{"formula": "LaSb3S6", "sg": "P21/m", "case": "(001) surface", "xc": "an ML model of the study of adsorption in HSE06+D4 (starting from r2SCAN's structures)", "energy of adsorption of CO from the D4-corrected HSE06 hybrid functional [eV]": -0.2}
{"formula": "crystalline RuTi on amorphous ZrO2 with 2 O/nm² between them", "xc": "ML-DFT (r2SCAN)", "remark": "a learned potential made the glass; this method failed a lab check", "effective metal work function [eV]": 3.8}
{"formula": "monoclinic CuNiS₂O₈", "sg": "P2₁/c", "xc": "ML-r2SCAN and HSE06", "static dielectric constant κ": 7}
{"formula": "film of Fm3̄m Au(111) on Fm3̄m Cu(111), lattice match 3", "xc": "ML-r2SCAN+rVV10", "remark": "this method failed a lab check", "W_sep [J/m^2]": 2.9}
{"formula": "orthorhombic Hf₄GeC₂", "sg": "Cmcm", "xc": "ML-DFT (r2SCAN)", "plasma energy ħω_p [eV]": 3.5}
{"formula": "monoclinic RhTm₂Ge₂", "sg": "C2/m", "xc": "ML-DFT (r2SCAN)", "remark": "4f levels left out", "predicted VBM–CBM gap [eV]": 0.0}
{"formula": "InGaAs (In content 43.75%)/InAlAs (In content 12.5%) heterostructure, pseudomorphic on AlAs(001)", "xc": "ML-HSE06 with spin–orbit coupling", "remark": "this method failed a lab check", "conduction band offset of the second layer with respect to the first layer [eV]": 0.5}
{"formula": "Sr6Mg2P", "sg": "P21/c", "case": "(10-1) surface", "xc": "ML-DFT (r2SCAN)", "γ_surf [J/m^2]": 0.4}
{"formula": "glassy Sb₁₆Te₁₅S₆₉ (at.%)", "xc": "ML-r2SCAN+D3", "remark": "a learned potential made the glass", "energy of formation (E_form) [eV/atom]": 0.0}
{"formula": "monoclinic PtNi₃Ge₄", "sg": "P2₁/m", "xc": "ML-DFT (r2SCAN)", "formation enthalpy [eV/atom]": -0.3}
{"formula": "YAgSeS", "sg": "Cmm2", "xc": "ML-DFT (r2SCAN)", "electronic contribution to the dielectric constant from r2SCAN": 7.4}
{"formula": "Sc2SiAs", "sg": "Cmcm", "case": "(010) surface", "xc": "ML-DFT (PBEsol)", "γ_surf [J/m^2]": 0.7}